Learned estimates of DFT results for real and hypothetical materials (not calculations).

Within ML-DFT (r2SCAN), a solid solution of magnesium in iridium at a temperature of 500 K is found to have a free energy change per solute atom on segregation from the bulk to grain boundaries of -0.44 eV.
Within an ML model of a dielectric-dependent hybrid + SOC, the LaScO3/Ba0.5Sr0.5Hf0.25Ti0.75O3 heterojunction (substrate: LSAT(001)) (remark: this method failed a lab check) is found to have a conduction band lineup (Ba0.5Sr0.5Hf0.25Ti0.75O3 measured from LaScO3) of -2.71 eV.
Within ML-r²SCAN with HSE06's shift, non-crystalline zinc yttrium oxynitride (Y/(Zn+Y) = 0.2, N/(N+O) = 0.14) (remark: a learned potential made the glass; this method failed a lab check) is found to have an estimated Eg (Tauc) of 2.47 eV.
Within ML-DFT (r2SCAN), Be3TeO6 (R-3, no. 148) is found to have an elastic shear modulus of 80 GPa.
a Pt3Sn(111)/ZrO2(210) (polar orthorhombic hafnia structure) stack was studied in ML-r²SCAN+rVV10 (remark: this method failed a lab check), where its interface separation energy equals 1.28 J/m2.
Within ML-r²SCAN+rVV10, non-crystalline Si-C-N (36 at.% C and 10 at.% N, balance Si, mass density 2.042 g cm⁻³) (remark: a learned potential made the glass) is found to have an energy of formation from the elements of 0.21 eV/atom.
La and Zn on each other's sites in La6Zn23Sb (Fm-3m) (charge: 0) was studied in ML-DFT (r2SCAN), where its antisite pair formation energy (nearby sites) equals 2.89 eV.
A silicon-on-boron substitution (Si_B) in Sc2B6Mo3S15 (P-4, no. 81) was studied in ML-r²SCAN with HSE06 band edges (remark: further charges may be stable), where its acceptor ionization energy (0/−1) equals 1.81 eV.
non-crystalline scandium silicon lanthanum oxynitride (Si/(Sc+Si+La) = 0.31, La/(Sc+Si+La) = 0.27, N/(N+O) = 0.16) was studied in an ML model of a learned potential, where its density (d) equals 4.35 g/cm^3.
Within ML-DFT (r2SCAN), Mo4ReSi3 (I4/mcm, no. 140) is found to have a compression modulus of 267 GPa.
K3Li6BeTe3Cl23 (P3, no. 143) was studied in ML-hybrid DFT (HSE06), where its estimated energy gap equals 3.98 eV.
Within an ML model of the study of a defect (r²SCAN, against HSE06's band edges), Nb on Zr's site in ZrO2 (P21/c) (remark: further charges may be stable) is found to have a defect formation energy at mid-gap under the most favorable growth conditions of -0.25 eV.